Estimates for ideal, clean interfaces

Within ML-predicted r2SCAN+rVV10, P4/mmm FePt(001) on Im-3m K(110) is found to have a W_sep of 1.33 J/m2. a ZrRh3 (111)/Al (111) junction was studied in ML-predicted r2SCAN+rVV10, where its W_sep equals 4.84 J/m2. Within ML-predicted r2SCAN+rVV10, a ZrSiSe (001)/NiAs (10-10) junction is found to have a W_sep of 0.51 J/m2. the TiSi2 (111) (C49 structure)–Bi (0001) interface was studied in ML-predicted r2SCAN+rVV10 (remark: this method has passed no lab check, and failed one on pairs that react), where its W_sep equals 0.68 J/m2. Within ML-predicted r2SCAN+rVV10, Fd-3m YPt2(111) on P3221 SiO2(10-10) (remark: this method failed a lab check: work of separation) is found to have a W_sep of 3.92 J/m2. Within ML-predicted r2SCAN+rVV10, a hexagonal C (0001)/ScB2 (10-11) junction is found to have a W_sep of 0.6 J/m2. P-6m2 NbN(10-12) on P4/nmm PrOCl(001) was studied in ML-predicted r2SCAN+rVV10 (remark: this method failed a lab check: work of separation), where its W_sep equals 0.98 J/m2. the LiTaO3 (11−20) (lithium niobate structure)–Zr (0001) interface was studied in ML-predicted r2SCAN+rVV10 (remark: this method failed a lab check: a work of adhesion's change between two substrates), where its W_sep equals 2.52 J/m2. Within ML-predicted r2SCAN+rVV10, an Ag2O (100)/cubic GeTe (100) junction is found to have a W_sep of 1.58 J/m2. a Ca (110)/TiGa3 (001) junction was studied in ML-predicted r2SCAN+rVV10, where its W_sep equals 1.81 J/m2. Within ML-predicted r2SCAN+rVV10, an Ag (100)/Cr (111) junction is found to have a W_sep of 2.59 J/m2. a LaRh2 (100)/SrPd2 (110) junction was studied in ML-predicted r2SCAN+rVV10, where its W_sep equals 2.52 J/m2. Within ML-predicted r2SCAN+rVV10, a Sr2NI (0001)/GaAs (111)A junction is found to have a W_sep of 0.54 J/m2. a TaAs (101)/Ir4Si5 (001) junction was studied in ML-predicted r2SCAN+rVV10, where its W_sep equals 3.02 J/m2. Within ML-predicted r2SCAN+rVV10, Ni(001) on B-ended NbB2(0001) (aluminium diboride structure) (remark: this method has passed no lab check, and failed one on pairs that react) is found to have a W_sep of 4.96 J/m2. Within ML-predicted r2SCAN+rVV10, CuAu(101) on CaF2(110) (fluorite structure) (remark: this method failed a lab check: a work of adhesion's change between two substrates) is found to have a W_sep of 0.52 J/m2.